- amorphous aluminum silicon hafnium oxynitride (Si/(Al+Si+Hf) = 0.14, Hf/(Al+Si+Hf) = 0.07, N/(N+O) = 0.5): ML-r2SCAN+rVV10 (remark: a learned potential made the glass) formation energy -2.22 eV/atom
- orthorhombic Ag₃TeSe₂ in Imm2: ML-r2SCAN+rVV10 energy of formation 0.00 eV per atom
- tetragonal IrSe₂ in I4/mmm: ML-r2SCAN+rVV10 predicted band gap 0.00 eV
- K2TcSeCl5 in Pnma: ML-r2SCAN+rVV10 mean electron mass 3.8 electron masses
- KCl(110) (rock salt structure) with a Rh(001) overlayer: ML-r2SCAN+rVV10 with HSE06 band edges electron barrier 2.57 eV
- ZrO₂/SiCo interface: ML-DFT (r2SCAN) (remark: a learned potential made the glass; this method failed a lab check) effective work function 4.09 eV
- I4/mmm Ca4Sb2O(001) on P21/c Ba3As14(011): ML-r2SCAN+rVV10 with HSE06 band edges valence offset (film less substrate) 1.09 eV
- orthorhombic Mo₅Au₆ in Immm, (123) surface plane: ML-DFT (LDA) work function 5.16 eV